ML-BEEF-vdW, on RPBE's structures predicts that the (210) surface of AuMgPr (space group No. 62) has a H adsorption energy (BEEF-vdW) of -0.52 eV. ML-r2SCAN, quasi-harmonic to first order gives ZnRuMg (space group No. 63) a r2SCAN-calculated average linear thermal expansivity at T = 300 K of 12.6 ppm/°C. ML-r2SCAN+rVV10 with HSE06 band edges predicts that a Ga(010)/Zr-terminated orthorhombic perovskite-type SrZrO3(010) stack has an n-type Schottky barrier height of 1.83 eV. ML-r2SCAN+U gives monoclinic lithium iron orthosilicate (space group No. 14) an electronic dielectric constant of 2.94. ML-r2SCAN predicts that Ba3NdAl2Pd4 (space group Pmmm) has a shear modulus of 12.8 GPa. ML-r2SCAN+rVV10 with HSE06 band edges gives a vacant carbon site in C16H14I2N2 (space group No. 14) (remark: further charges may be stable) a (0/+) charge transition level above the VBM of 0.01 eV. ML-r2SCAN+rVV10 with HSE06 band edges gives a ScAlN2(010) [wurtzite (10-10)]/trigonal Pr2O3(0001) stack (remark: 4f levels left out) a VBO (ScAlN2 − Pr2O3) of 1.54 eV. ML-r2SCAN+rVV10 gives Al(111) on NiSi2(110) (fluorite structure) (remark: this method failed a lab check) an interfacial cleavage energy of 1.98 J m⁻². ML-G0W0 with spin-orbit coupling predicts that Ca5As2OS (space group No. 36) has a predicted Eg of 2.24 eV. ML-r2SCAN gives Zn5Ga (space group No. 65) a formation energy of 0.07 eV/atom. ML-r2SCAN, quasi-harmonic to first order predicts that Ta4Mo6As5C5 (space group P63/mmc) has a r2SCAN-calculated average linear thermal expansivity at T = 300 K of 6.1 ppm/°C. ML-r2SCAN with HSE06 band edges predicts that Si(110) contacted by IrSn (remark: this method failed a lab check) has an n-type Schottky barrier height of 0.64 eV. ML-GW (G0W0 from r2SCAN) predicts that Sc3K3PoSe5 (space group No. 11) has a predicted Eg of 1.97 eV. ML-HSE06 predicts that silicon replacing boron in magnesium boronitride (space group No. 194) (remark: further charges may be stable) has a (0/+) charge transition level above the VBM of 0.53 eV. ML-r2SCAN predicts that Cu2Zn6Y (space group No. 136) has a room-temperature resistivity of 17.6 micro-ohm cm. ML-r2SCAN gives the (10-13) surface of OsNa2F7 (space group No. 186) a surface energy σ of 0.22 J m⁻².